Estimated by a model fitted to DFT

With ML-estimated r2SCAN+rVV10, we obtain for RbHoSe2(10-11) on CaMg2As2(10-11) a work of separation of 0.58 J/m². With ML-estimated r2SCAN+rVV10, we obtain for HoN(100) on tetragonal HfO2(001) a work of separation of 1.64 J/m². Calculations on Cu3Al(021) on Pt2Ge3(100) with ML-estimated r2SCAN+rVV10 yield a work of separation of 2.7 J/m². With ML-estimated r2SCAN+rVV10, we obtain for Be(0001) on a GeO2(110) (rutile type) substrate (remark: this method failed a lab check: a work of adhesion's change between two substrates) a work of separation of 1.19 J/m².